Estimates for ideal, clean interfaces

Task: estimate the ML-estimated r2SCAN+rVV10 result for orthorhombic BaAg₂ (011) with an orthorhombic Cu₂SnTe₃ (121) overlayer.
Answer: work of separation 1.32 J m⁻²